These calculated values have been blurred a little, so none is exact

Formula  Case  Theory  Remark  (−/+) defect level above the top of the valence band [eV]
ferroelectric orthorhombic HfO2  complex formed by H in an interstitial position and Sr substituting for Hf  approximate HSE06  the host may rearrange around Sr_Hf–H_i(+1)  1.33